Neural-network predictions for known or invented materials:

At the ML-DFT (r2SCAN) level, the (11-20) face of Zn$_3$V$_2$La [P6/mmm, hexagonal] shows a surface energy of 1.36 J/m2. According to ML-DFT (r2SCAN), the (110) face of CsClO$_4$ [P4/nbm, tetragonal] has a surface energy of 0.11 J/m2. At the ML-DFT (r2SCAN) level, the (110) face of BaCaF$_4$ [P4/mmm, tetragonal] shows a surface energy of 0.44 J/m2. At the ML-DFT (r2SCAN) level, the (100) face of IrScSb [Pnma, orthorhombic] shows a surface energy of 1.20 J/m2.